Estimates for ideal, clean interfaces

According to surrogate r2SCAN+rVV10, a Rh(100)/Y₂MoO₆(010) stack (remark: this method failed a lab check: work of separation) has a work of interfacial separation of 1.73 J/m^2. According to surrogate r2SCAN+rVV10, a TaN(112̄0) (P6̄m2)/CdCl₂(0001) stack (remark: this method failed a lab check: work of separation) has a work of interfacial separation of 0.85 J/m^2. At the surrogate r2SCAN+rVV10 level, P6/mmm ZrB2(10-11) on P63/mmc Mg(0001) shows a work of interfacial separation of 2.14 J/m^2. According to surrogate r2SCAN+rVV10, P63/mcm Y5Si3(10-10) on P4/nmm NaMgAs(101) (remark: this method failed a lab check: work of separation) has a work of interfacial separation of 1.48 J/m^2. At the surrogate r2SCAN+rVV10 level, a FeP₂(101)/GaSb(110) stack shows a work of interfacial separation of 1.14 J/m^2. At the surrogate r2SCAN+rVV10 level, P63/mmc PtSn(10-10) on P21212 Pd7Se4(110) shows a work of interfacial separation of 2.01 J/m^2. At the surrogate r2SCAN+rVV10 level, a TiTe₂(0001)/BaB₂Se₆(001) stack (remark: this method failed a lab check: work of separation) shows a work of interfacial separation of 0.25 J/m^2. At the surrogate r2SCAN+rVV10 level, R-3m NaRhO2(0001) on P63mc AlN(0001)A shows a work of interfacial separation of 1.49 J/m^2. At the surrogate r2SCAN+rVV10 level, P21/m TaSe3(001) on Fm-3m Li2Se(110) (remark: this method failed a lab check: work of separation) shows a work of interfacial separation of 0.34 J/m^2. At the surrogate r2SCAN+rVV10 level, I4/mcm Mo5Ge3(110) on I41/a SrZnF4(112) (remark: this method failed a lab check: work of separation) shows a work of interfacial separation of 1.17 J/m^2. According to surrogate r2SCAN+rVV10, P6222 TaGe2(0001) on Fm-3m TiN(100) has a work of interfacial separation of 1.86 J/m^2. At the surrogate r2SCAN+rVV10 level, a CoGa₃(001)/LuS(100) stack shows a work of interfacial separation of 1.96 J/m^2. At the surrogate r2SCAN+rVV10 level, P63/mmc Hf(0001) on P-3m1 Ba5Nb4O15(0001) (remark: this method failed a lab check: work of separation) shows a work of interfacial separation of 1.75 J/m^2. According to surrogate r2SCAN+rVV10, Pm-3m HoHg(111) on Fd-3m Ge(111) (remark: this method failed a lab check: work of separation) has a work of interfacial separation of 2.42 J/m^2. At the surrogate r2SCAN+rVV10 level, Pm-3n Nb3Au(100) on Fm-3m TaC(100) shows a work of interfacial separation of 3.01 J/m^2. According to surrogate r2SCAN+rVV10, Cmcm ZrSi(111) on P-3m1 MgCl2(0001) (remark: this method failed a lab check: work of separation) has a work of interfacial separation of 0.27 J/m^2. According to surrogate r2SCAN+rVV10, P63/mmc NiSb(0001) on Pm-3m TiRu(110) has a work of interfacial separation of 3.98 J/m^2. At the surrogate r2SCAN+rVV10 level, a KNO₃(112̄0)/KSnAs(101̄0) stack shows a work of interfacial separation of 0.4 J/m^2. According to surrogate r2SCAN+rVV10, a PdSi(101)/Ag₂BaSnS₄(100) stack (remark: this method failed a lab check: work of separation) has a work of interfacial separation of 1.16 J/m^2. According to surrogate r2SCAN+rVV10, a Fe₄N(100)/BaSiN₂(010) stack (remark: this method failed a lab check: work of separation) has a work of interfacial separation of 0.54 J/m^2. At the surrogate r2SCAN+rVV10 level, a TaGe₂(0001)/YH₂(111) stack shows a work of interfacial separation of 2.38 J/m^2. According to surrogate r2SCAN+rVV10, P-3m1 PtS2(0001) on P63mc GaN(0001)A has a work of interfacial separation of 1.55 J/m^2. At the surrogate r2SCAN+rVV10 level, a MgB₉N(0001)/InSb(111)A stack shows a work of interfacial separation of 0.96 J/m^2. At the surrogate r2SCAN+rVV10 level, a Nb(110)/Sc₃InN(110) stack shows a work of interfacial separation of 2.39 J/m^2. At the surrogate r2SCAN+rVV10 level, a SrHg(100)/TiSb₂(101) stack shows a work of interfacial separation of 1.51 J/m^2. According to surrogate r2SCAN+rVV10, a WB(112)/Pd₁₃Te₃(100) stack has a work of interfacial separation of 3.72 J/m^2. At the surrogate r2SCAN+rVV10 level, a VTc(110)/TiB₂(0001) stack shows a work of interfacial separation of 5.85 J/m^2. At the surrogate r2SCAN+rVV10 level, a Zr₂InN(101̄0)/ScB₂(101̄1) stack shows a work of interfacial separation of 1.72 J/m^2. At the surrogate r2SCAN+rVV10 level, a TiSe(101̄0)/TiW(110) [bcc (110)] stack shows a work of interfacial separation of 2.61 J/m^2. At the surrogate r2SCAN+rVV10 level, a LiPd(101̄1)/Si₂N₂O(100) stack (remark: this method failed a lab check: work of separation) shows a work of interfacial separation of 3 J/m^2. At the surrogate r2SCAN+rVV10 level, Im-3m W(100) on P63cm GdInO3(10-10) (remark: this method failed a lab check: work of separation) shows a work of interfacial separation of 3.1 J/m^2. At the surrogate r2SCAN+rVV10 level, P21/m HfSe3(001) on Pnma GdGaO3(100) shows a work of interfacial separation of 0.69 J/m^2.